Estimated by a model fitted to DFT

Calculations on Si occupying one Al site and one P atom in place of a host O atom side by side in α-Al2O3 with surrogate HSE06 yield a Fermi-level-dependent binding energy at the conduction band's bottom of 0.51 eV. With ML-predicted HSE, we obtain for a vacancy on the O sublattice complexed with vanadium in an interstitial position in baddeleyite-type HfO2 a complex binding energy (V_O^•• + vanadium_i^••• -> (V_O-vanadium_i)^•••••, energy cost of separating the pair) of -0.99 eV. Calculations on the P_Si-Sb_C pair in 4H-SiC with surrogate HSE06 yield a binding energy associated with P_Si(+1) + Sb_C(+1) → P_Si–Sb_C(+2) of -0.27 eV. With ML-estimated HSE06, we obtain for Ga on the O sublattice adjacent to the Sr_Ge substitutional defect in quartz-type GeO2 (remark: shallow levels aren't counted) a transition level below conduction band (-1/-2) of 0.32 eV.